Surrogate-model predictions

monoclinic Ga2O3, N on O's site next to Sr on Ga's site
functional: ML-HSE06
remark: shallow levels aren't counted
thermodynamic charge transition level (0/-1) from the valence band: 2.34 eV

B1 MgO, one Al atom in place of a host Mg atom and substitutional Hf on the Mg site on neighbouring sites
functional: estimated HSE06
remark: shallow levels aren't counted
transition level above valence band (+1/0): 6.36 eV

cubic Sc2O3, one P atom in place of a host Sc atom and the N_O substitutional defect side by side
functional: surrogate HSE06
remark: shallow levels aren't counted
ε(+3/+1) − E_V: 1.53 eV

wurtzite GaN, Mg substituting for Ga and Mo at a site normally held by Ga side by side
functional: ML-predicted HSE06
remark: shallow levels aren't counted
+1/0 thermodynamic level (from VBM): 1.99 eV

zinc-blende GaAs, Ti_Ga substitutional defect next to substitutional Re on the Ga site
functional: ML-predicted HSE06
remark: shallow levels aren't counted
+1/0 ionization level above the VBM: 0.67 eV

antiferrodistortive SrTiO3, vacancy on the titanium site next to a cobalt interstitial
functional: ML-estimated HSE06
remark: shallow levels aren't counted
transition level for +2/+1 relative to the VBM: 1.05 eV

rutile GeO2, interstitial Co atom with substitutional Nb on the Ge site as its nearest neighbour
functional: surrogate HSE06
remark: shallow levels aren't counted
energy of the +2/0 transition above the valence band top: 3.61 eV

c-BN, Li-on-B substitution paired with a single Cl atom replacing N at nearest-neighbour distance
functional: ML-estimated HSE06
remark: shallow levels aren't counted
thermodynamic charge transition level (0/-1) from the valence band: 5.7 eV

HfZrO4 (space group Pc), nearest-neighbour pair of the Mn_Hf substitutional defect and F on the O sublattice, an ordered alloy
functional: ML-predicted HSE06
remark: shallow levels aren't counted
ε(0/-1) referenced to the valence band edge: 2.61 eV

4H-SiC, B substituting for C and the Pd-on-C substitution side by side
functional: ML-HSE06
remark: shallow levels aren't counted
+3/+2 level, VBM-referenced: 0.07 eV

HfO2 (space group Pca21), Ag-on-Hf substitution with Ta occupying one Hf site as its nearest neighbour
functional: ML-estimated HSE06
remark: shallow levels aren't counted
thermodynamic charge transition level (-3/-4) from the valence band: 5.61 eV

c-Si, one Cu atom in an interstitial position as a nearest neighbour of an interstitial Fe atom
functional: estimated HSE06
remark: shallow levels aren't counted
ε(+1/0) − E_V: 0.92 eV

monoclinic ZrO2 (space group P21/c), Mg_Zr-Mn_i pair
functional: surrogate HSE06
remark: shallow levels aren't counted
0/-1 ionization level above the VBM: 3.27 eV

bulk 2H-WS2, empty W lattice site adjacent to Mn occupying one W site
functional: ML-estimated HSE06
remark: shallow levels aren't counted
0/-1 level, VBM-referenced: 0.27 eV

cuprite Cu2O, complex of B at a Cu site and interstitial Co
functional: surrogate HSE06
remark: shallow levels aren't counted
transition level above valence band (+1/0): 1.48 eV

2H-MoS2 (space group P63/mmc), Al replacing a Mo atom next to a P_Mo substitution
functional: ML-HSE06
remark: shallow levels aren't counted
-1/-2 level, VBM-referenced: 0.53 eV

cubic diamond (C), complex of aluminum on a lattice site and a vanadium interstitial
functional: surrogate HSE06
remark: shallow levels aren't counted
ε(-/0) − Ev: 4.65 eV

SiGe, ordered as zinc blende (the real alloy is random), complex of Y occupying one Ge site and the B_Ge substitutional defect at nearest-neighbour separation
functional: surrogate HSE06
remark: shallow levels aren't counted
thermodynamic charge transition level (-1/-2) from the valence band: 0.63 eV

low quartz (SiO2), interstitial Cu next to a Si_i interstitial
functional: estimated HSE06
remark: shallow levels aren't counted
thermodynamic charge transition level (0/-1) from the valence band: 6.42 eV

zinc-blende GaSb, Ge_Ga-Mo_Ga complex
functional: surrogate HSE06
remark: shallow levels aren't counted
ε(+2/+1) above the valence band maximum: 0.16 eV

hafnon, HfSiO4, nearest-neighbor pair of Ti on the Hf site and S replacing an O atom
functional: estimated HSE06
remark: shallow levels aren't counted
transition level above valence band (+2/0): 1.68 eV

wurtzite AlN, Ca on Al's site next to interstitial Co
functional: ML-estimated HSE06
remark: shallow levels aren't counted
transition level above valence band (+2/+1): 0.79 eV

β-Si3N4, one H atom in an interstitial position immediately neighbouring the Zr_Si substitutional defect
functional: ML-HSE06
remark: shallow levels aren't counted
ε(+1/-1) − E_V: 3.01 eV

fluorite CaF2, Y on Ca's site next to a vacancy of Ca
functional: ML-estimated HSE06
remark: shallow levels aren't counted
ε(0/-1) above the valence band maximum: 1.51 eV